formula; symmetry; method; remark; highest optical phonon frequency at Γ [cm⁻¹]
Zr(TeO3)2; P41212, tetragonal; ML-r2SCAN meta-GGA; without LO-TO splitting; 854
Ba2BiP2BrO8; Cc, monoclinic; ML-r2SCAN meta-GGA; without LO-TO splitting; 1114
BaO2; Pnma, orthorhombic; ML-r2SCAN meta-GGA; without LO-TO splitting; 942
SrIn; I4/mmm, tetragonal; ML-r2SCAN meta-GGA; without LO-TO splitting; 138
Bi2SeS2; Pnma, orthorhombic; ML-r²SCAN+rVV10; without LO-TO splitting; 277
MnIr3; Pm-3m, cubic; ML-r2SCAN meta-GGA; without LO-TO splitting; 207
ordered Ta0.5Nb0.5Se3; Pm, monoclinic; ML-r2SCAN meta-GGA; without LO-TO splitting; 305
MnAlZrO5; P21/c, monoclinic; ML-r²SCAN+U; without LO-TO splitting; 846
InAl2O5; C2/c, monoclinic; ML-r²SCAN+U; without LO-TO splitting; 865
Cs2Mg3Br8; P6mm, hexagonal; ML-r²SCAN+rVV10; without LO-TO splitting; 305
Y(OH)2Br; P21/m, monoclinic; ML-r²SCAN+rVV10; without LO-TO splitting; 3775
Cs16Te16Se7S; Cmc21, orthorhombic; ML-r²SCAN+rVV10; without LO-TO splitting; 282
Li2B3O4N; Cmc21; ML-r2SCAN meta-GGA; without LO-TO splitting; 1281
Ca5As2OSe; Cmc21, orthorhombic; ML-r²SCAN+rVV10; without LO-TO splitting; 440
CsIn5S8; C2/m; ML-r2SCAN meta-GGA; without LO-TO splitting; 348
Cs2NiF6; Fm-3m, cubic; ML-r²SCAN+U; without LO-TO splitting; 630
Zr2SnO2; I4/mmm, tetragonal; ML-r2SCAN meta-GGA; without LO-TO splitting; 522
Bi3ZnInS7; P63, hexagonal; ML-r2SCAN meta-GGA; without LO-TO splitting; 336
Rb2MgS2; Immm, orthorhombic; ML-r2SCAN meta-GGA; without LO-TO splitting; 367
Cs2Se; Fm-3m; ML-r²SCAN+rVV10; without LO-TO splitting; 105
Sm7Cu8Te21RhSe3Br8; P312, trigonal; ML-r²SCAN+rVV10; without LO-TO splitting; 225
Ba2ZrGeO6; P21/c; ML-HSE06 hybrid DFT; without LO-TO splitting; 796
Ba3Y2O6; I4/mmm, tetragonal; ML-r2SCAN meta-GGA; without LO-TO splitting; 591
CdBeTe2; Pmc21; ML-r2SCAN meta-GGA; without LO-TO splitting; 461
Tb2Sn2O5S2; I4/mmm; ML-r2SCAN meta-GGA; without LO-TO splitting; 766
SrNiO2; P212121, orthorhombic; ML-r2SCAN meta-GGA; without LO-TO splitting; 637
Sr8Bi12O25; Pmm2, orthorhombic; ML-r2SCAN meta-GGA; without LO-TO splitting; 668
CaCuAs; I41md, tetragonal; ML-r2SCAN meta-GGA; without LO-TO splitting; 240
Eu2Sn2O7; Fd-3m; ML-r2SCAN meta-GGA; without LO-TO splitting; 706
Ba2Mn7F18; P-1; ML-r²SCAN+U; without LO-TO splitting; 457
Na2PrLuPo4; C2; ML-r²SCAN+rVV10; without LO-TO splitting; 153
Hf4S5; I4/m; ML-r²SCAN+rVV10; without LO-TO splitting; 349